Calculated results with some random noise added

[approximate HSE06] cubic BN, empty N lattice site paired with one H atom in an interstitial position at nearest-neighbour distance (remark: v_N–H_i can rearrange into a lower defect; v_N can rearrange into a lower defect): complex binding energy, v_N(+1) + H_i(0) → v_N–H_i(+1) = 3.95 eV
[approximate r2SCAN] SiC in P63mc, N_Si–V_Si pair in the +1 charge state, 4H (remark: In r2SCAN a form with the empty site further from the guest, or the host further rearranged, lies up to 0.9 eV below the lowest compact form; In r2SCAN the search met a form with two or more host atoms on other elements' sites, 7.3 eV under the path's top; The program warned of excitonic_instability at the lowest form or on the highest hop, so an electronic state may not be the lowest; At the highest saddle the closed shell isn't the lowest electronic state): kinetic barrier to long-range diffusion (within the (0 0 1) plane) = 6.65 eV
[approximate HSE06] A-La2O3, Al_La substitutional defect paired with Hf at a site normally held by La at nearest-neighbour distance: binding energy (Fermi level at mid-gap) = 0.39 eV
[approximate HSE06] monoclinic HfO2 in P21/c, Sn_Hf-V_O pair: binding energy (positive if they attract) (Sn_Hf(-2) + v_O(0) → Sn_Hf–v_O(-2)) = 1.48 eV
[approximate HSE06] monoclinic ZrO2, F atom at an interstitial site beside substitutional C on the O sublattice (remark: C_O–F_i(+3) can rearrange into a lower defect; C_O–F_i(+2) can rearrange into a lower defect; C_O–F_i can rearrange into a lower defect): transition level for +3/+2 relative to the VBM = 3.04 eV
[approximate HSE06] quartz (SiO2) in P3221, Sn on Si's site next to interstitial Na: +1/0 charge-state transition energy above the VBM = 5.19 eV
[approximate HSE06] HfZrO4 in Pc, W at a Hf site, an ordered alloy (remark: some electrons of W_Hf(-3) may be the host's own; some electrons of W_Hf(-4) may be the host's own): transition level for -3/-4 relative to the VBM = 5.53 eV
[approximate HSE06] silicon, silicon vacancy beside a gallium atom occupying a silicon site (remark: the host may rearrange around v_Si(-2)): binding energy (positive if they attract) (Fermi level at the conduction band's bottom) = 0.24 eV
[approximate HSE06] cubic Y2O3, Al on Y's site next to interstitial H: +1/-1 charge-state transition energy above the VBM = 3.95 eV
[approximate HSE06] crystalline InGaZnO4, with Ga and Zn ordered in rows, W atom occupying an In site: location of ε(+2/+1) above the valence band edge = 2.81 eV